Estimates for ideal, clean interfaces

Q: What does estimated r2SCAN+rVV10 give for a C49 ZrSi2(010)/trigonal Ge2Sb2Te5(0001) stack (remark: this method failed a lab check: work of separation)?
A: The W_sep is 1.65 J m⁻².

Q: What does estimated r2SCAN+rVV10 give for a cubic Pd3Sn(110)/matlockite-type PbBrF(001) stack (remark: this method failed a lab check: work of separation)?
A: The W_sep is 0.77 J m⁻².

Task: estimate the estimated r2SCAN+rVV10 result for Li(110) on TiSi2(010) (C49 structure) (remark: this method has passed no lab check, and failed one on pairs that react).
Answer: W_sep 1.92 J m⁻²

Task: estimate the estimated r2SCAN+rVV10 result for a cubic MgAg(100)/rutile IrO2(110) stack.
Answer: W_sep 4.11 J m⁻²

Task: estimate the estimated r2SCAN+rVV10 result for R-3m Cs2O(0001) on P-421m AgYTe2(101).
Answer: W_sep 0.33 J m⁻²

Task: estimate the estimated r2SCAN+rVV10 result for an antifluorite Mg2Si(111)/trigonal BaMg2P2(0001) stack.
Answer: W_sep 1.68 J m⁻²

Task: estimate the estimated r2SCAN+rVV10 result for a cubic LaPb3(100)/orthorhombic CaAg(111) stack.
Answer: W_sep 1.28 J m⁻²

Task: estimate the estimated r2SCAN+rVV10 result for a bcc Li(110)/chalcopyrite ZnSnSb2(110) stack (remark: this method failed a lab check: work of separation).
Answer: W_sep 1.48 J m⁻²

Task: estimate the estimated r2SCAN+rVV10 result for an orthorhombic IrSi(010)/orthorhombic Rb2PtS2(011) stack (remark: this method failed a lab check: work of separation).
Answer: W_sep 0.63 J m⁻²

Task: estimate the estimated r2SCAN+rVV10 result for an orthorhombic Ni3B(010)/rhombohedral Fe2O3(0001) stack (remark: this method failed a lab check: work of separation).
Answer: W_sep 3.04 J m⁻²

Q: What does estimated r2SCAN+rVV10 give for a tetragonal Ni2B(110)/tetragonal Sn(110) stack?
A: The W_sep is 3.42 J m⁻².

Q: What does estimated r2SCAN+rVV10 give for Fm-3m Ir(110) on I4/mmm Hf3Te2(001)?
A: The W_sep is 1.65 J m⁻².